# A fitted model's guesses for materials that may not exist (not simulated directly)

Task: estimate the ML-r2SCAN result for a (110)-oriented MoBa₃OSe₄ surface (space group P4/mmm).
Answer: meta-GGA (r2SCAN) adsorption energy for *H -0.22 eV